Machine-learning estimates (not first-principles results).

Au(111) in contact with Mg-terminated KMgF3(001)
functional: ML-r2SCAN+rVV10 with HSE06 band edges
Schottky barrier to the conduction band: 5.48 eV

TiN(001) in contact with Li2CO3(001)
functional: ML-r2SCAN+rVV10 with HSE06 band edges
Schottky barrier to the conduction band: 2.00 eV

Cr(110) on LiTaO3(11−20) (lithium niobate structure)
functional: ML-r2SCAN+rVV10 with HSE06 band edges
Schottky barrier to the conduction band: 0.98 eV

Al(111) in contact with ZnGa2O4(001)
functional: ML-r2SCAN+rVV10 with HSE06 band edges
Schottky barrier to the conduction band: 0.22 eV

Ni(001) on SnO2-ended BaSnO3(001) (cubic perovskite structure)
functional: ML-r2SCAN+rVV10 with HSE06 band edges
Schottky barrier to the conduction band: 0.00 eV

Ir(001) in contact with ZnGa2O4(001)
functional: ML-r2SCAN+rVV10 with HSE06 band edges
Schottky barrier to the conduction band: 1.43 eV

CoAl(110) in contact with Mg-terminated KMgF3(001)
functional: ML-r2SCAN+rVV10 with HSE06 band edges
Schottky barrier to the conduction band: 4.51 eV

NiAl(110) on TiO2(100) (rutile structure)
functional: ML-r2SCAN+rVV10 with HSE06 band edges
Schottky barrier to the conduction band: 0.29 eV